Machine-learning estimates, not calculations

Sb2Te3(0001) covered by Zr(10-11) was studied in surrogate r2SCAN+rVV10 (remark: this method failed a lab check: work of separation), where its W_sep equals 2.6 J/m2. Tb(10-10) covered by Ti2GaC(0001) was studied in surrogate r2SCAN+rVV10, where its W_sep equals 2.9 J/m2.